Approximate values from a learned model for materials that may not exist (not simulated directly)

ML-HSE06+SOC run on GaSb0.3125P0.6875/GaSb0.875As0.125 heterostructure on AlAs0.125Sb0.875(001) (remark: this method failed a lab check) finished: valence band lineup (GaP0.6875Sb0.3125 measured from GaAs0.125Sb0.875) = -0.12 eV
ML-r2SCAN run on amorphous Si69Al17Ca14 oxynitride with 13% N (remark: a learned potential made the glass) finished: low-frequency dielectric constant = 6.36
ML-HSE06 run on C5H3N3OS in C2/c finished: estimated energy gap = 3.30 eV
ML-r²SCAN with HSE06 band edges run on film of TaAl3 on Si(111), with Al segregated at the interface (remark: this method failed a lab check) finished: n-type SBH = 0.58 eV
ML-HSE06+SOC run on In0.8125Al0.1875P/Hg0.5Cd0.5S0.6875Se0.3125 on Hg0.375Mg0.625S(001) (remark: this method failed a lab check) finished: valence band lineup (In0.8125Al0.1875P measured from Hg0.5Cd0.5S0.6875Se0.3125) = 0.13 eV
ML-r²SCAN+rVV10 run on orthorhombic BeCd2Se3 in Cmc21 finished: modulus of rigidity (G) = 23.1 GPa
ML-r2SCAN run on monoclinic CaCuFNO4 in P21 finished: hole mass = 11.1 m_e
ML-r2SCAN run on monoclinic As2NaO7Sc in C2 finished: effective mass of electrons = 0.54 m_e